Estimates, from a fitted model

ML-estimated atomic volume [Å³ per atom]
SrDy2CoO5: 13.16
BaSm2CuS5: 23.2
O3S8: 22.1
Be2OsS6: 17.31
NbH5C3OCl5: 16.52
MnGa2Rh: 13.90
Cs2MgS9PbGe3: 27.1
SrBi4S7: 25.5
LuAgTe2: 28.7
CsCoH5N2P2O6: 12.13
KRb0.52Tl1.48CrF6 (Fm-3m): 17.50
Sr2NaNi3O6: 12.50
NaMnAs3S6: 22.7
K3P2AsO8: 15.39
HoS0.9405Sr0.0495O0.006: 20.8
Ca2BClP2: 22.5
KLuP4O12: 13.59
B2TaCu: 9.98
CaPt2Si2: 17.10
K2Ta9S11: 19.94
RbNaP2O6 (P21/c): 14.88
RbAlC8O8: 13.43
Rb7NbP4: 35.3
CdMgSiS4: 21.9
NH8CoC3PO6: 9.06
Mo0.9Nb0.1O3: 14.21
ZrSe3S: 23.6
Ga2PtI8: 38.9
LiH9Ta5O2: 8.70
FePH6C2SeO5: 10.09
Rb2Sb3: 41.7
ZrGe: 18.64